# Learned estimates of DFT results for real and hypothetical materials

compound & theory & density [g cm⁻³] \\
\hline
amorphous Ta63Ti37 oxide & an ML model of a learned potential & 5.72 \\
amorphous Mg49Sc35As16 oxide & an ML model of a learned potential & 3.57 \\
amorphous Se94Ta6 oxide & an ML model of a learned potential & 3.93 \\
amorphous (MgO)$_{0.675}$(Al$_{2}$O$_{3}$)$_{0.325}$ & an ML model of a learned potential & 2.89 \\